Machine-learning estimates for materials that may not exist:

Formula  Space group  System  Functional  Remark  Result
HfCo2 on AlGaN2(10-10)  -  -  ML-r²SCAN with HSE06 band edges  this method failed a lab check  electron barrier 1.7 eV
Ca₅Ga₆Te₂O₂₀  No. 146  -  ML-r2SCAN  -  predicted band gap 3.3 eV
Eu/InAs(100) stack  -  -  ML-r2SCAN  -  interface energy -3.6 J/m²
Ba2Zn7CoPd5  C2/m  -  ML-r2SCAN  -  plasma frequency 3.0 eV
amorphous Si64Y26Ti10 oxide  -  -  an ML model of a learned potential  -  density 3.1 g/cm³
Rh2Sn on GaP(110)  -  -  ML-r2SCAN  -  interface energy 0.4 J/m²
CsAgPtF₆  No. 149  -  ML-r²SCAN+rVV10  -  hole mass 30 m_e
Ca₄Lu₁₅Mg₅Rh₆Au₂  No. 160  -  ML-r2SCAN  -  shear modulus 26 GPa
La₃AsO  No. 221  neutral oxygen-site vacancy, O-rich  ML-r2SCAN  -  formation energy 6.4 eV
Ba3SrPd8  R3m  Pd and Ba on each other's sites, charge: 0  ML-r²SCAN+rVV10  -  energy to exchange two nearby atoms 2.9 eV
amorphous Mg40Zr30Co30 oxide  -  -  ML-r²SCAN+rVV10  a learned potential made the glass  Young's modulus 123 GPa
β-(InₓGa₁₋ₓ)₂O₃ (x = 0.125)/β-Al₀.₂₅In₀.₂₅Ga₁.₅O₃ interface grown on β-Al₁.₂₅In₀.₂₅Ga₀.₅O₃(001)  -  -  an ML model of a dielectric-dependent hybrid + SOC  this method failed a lab check  electron barrier from the first layer into the second 0.2 eV
Al–La–Hf–O glass (25.9 at.% Al, 6.2 at.% La, 6.6 at.% Hf and 61.3 at.% O)  -  -  ML-r²SCAN+rVV10  a learned potential made the glass  Young's modulus 129 GPa
I4/mmm Ca4As2O(001) on I-42d CuInS2(101)  -  -  ML-r²SCAN+rVV10 with HSE06 band edges  -  valence offset (film less substrate) 0.5 eV
β-AlInₓGa₁₋ₓO₃ (x = 0.25)/β-AlₓIn₁₋ₓGaO₃ (x = 0.5) interface grown on β-Al₀.₅In₀.₂₅Ga₁.₂₅O₃(001)  -  -  an ML model of a dielectric-dependent hybrid + SOC  this method failed a lab check  hole barrier from the first layer into the second -0.3 eV
hexagonal Sr(101̄0) contact on cubic Rb₂O(111), lattice match 2  -  -  ML-r²SCAN+rVV10 with HSE06 band edges  this method failed a lab check  electron barrier 1.7 eV
RhZrTe₄  No. 12  -  ML-r²SCAN+rVV10  -  bulk modulus 35 GPa
RbMoO₃  No. 227  -  ML-r²SCAN+rVV10  -  formation energy -2.2 eV/atom
V2C on AlAs(001)  -  -  ML-r2SCAN  -  interface energy 1.7 J/m²
Y₄RhS₃  No. 63  -  ML-r2SCAN  -  formation energy -1.9 eV/atom
ZrSc4N6  Cmcm  (130) surface  an ML model of the study of adsorption in HSE06+D4 (starting from r²SCAN's structures)  -  adsorption energy of O by HSE06+D4 0.0 eV
Y₃Si₅/ZnSe(001) stack  -  -  ML-r2SCAN  -  interface energy -0.6 J/m²
Sr₆AmZr₃Mo₂O₁₈  No. 160  -  ML-r²SCAN+U  -  formation energy -3.2 eV/atom
AuCo on amorphous ZrO2 with 4.5 O/nm² between them  -  -  ML-r2SCAN  a learned potential made the glass  unrelaxed work of separation 2.4 J/m²
cesium strontium iodide (CsSrI₃)  No. 63  -  ML-r2SCAN  -  mean electron effective mass 0.6 m_e
(0 1 0)-oriented Lu₄Ta₁₂O₃₅S surface  No. 8  -  ML-r2SCAN  -  surface energy 1.2 J/m2
Al–Si–La–Mg–O–N glass (14.3 at.% Al, 13.1 at.% Si, 7.2 at.% La, 5.2 at.% Mg, 53.6 at.% O and 6.6 at.% N)  -  -  ML-r²SCAN+rVV10  a learned potential made the glass  Young's modulus 106 GPa
Ta₀.₉Zr₀.₁O₂.₄₅/4H-SiC gate stack  -  -  ML-r²SCAN with hybrid band edges  a learned potential made the glass; this method failed a lab check  electron barrier 0.3 eV
Zn₂CrO₄  No. 227  -  ML-r²SCAN+U+rVV10  -  shear modulus 60 GPa
K₄ZnW₃O₁₂  No. 2  oxygen-site vacancy, growth conditions giving the lowest defect formation energy  ML-r²SCAN with HSE06 band edges  further charges may be stable  formation energy with Fermi level in mid gap 1.5 eV
(1 1 0)-oriented Mg₈Ta₂InSn surface  No. 15  -  ML-r2SCAN  -  surface energy 0.9 J/m2
Si–Ta–Mg–O–N glass (25 at.% Si, 7 at.% Ta, 3.2 at.% Mg, 53.2 at.% O and 11.7 at.% N)  -  -  ML-HSE06  a learned potential made the glass  predicted gap with tail states 3.8 eV